Predictions of a model fitted to DFT for known or invented materials (not simulated directly):

Calculations on Na(110) on NaCl(001) (rock salt structure) with ML-r2SCAN+rVV10 (remark: this method failed a lab check) yield a work of adhesion (capped at twice the metal surface energy) of 0.204 J m-2. With ML-r2SCAN, we obtain for Mg2GaNi3Se8 [P3221] a phonon contribution to the Helmholtz free energy (T = 1000 K) of -399 meV per atom. With ML-r2SCAN+SOC, we obtain for FrK2Ag3As2 [R-3m] a conduction-band spin splitting Δc of 0.0 meV. With ML-r2SCAN, we obtain for Li3MoN3 [Cc] a hydrostatic pressure coefficient of the energy gap of 8 meV/GPa. With ML-r2SCAN, we obtain for Sr4Nb3Zn [C2] a bulk modulus under hydrostatic loading of 29 GPa. With ML-r2SCAN, we obtain for Nb15Ru8Pt8Si [F-43m] a mass density of 12.3 g/cm³. Calculations on Mg3ScZn4Sn [Pbam] with ML-r2SCAN yield an interband imaginary permittivity ε″ at 1 eV of 51.2. With ML-r2SCAN+rVV10, we obtain for Zr4AsTe3 [Cmmm] an interband imaginary permittivity ε″ at 5 eV of 10.1.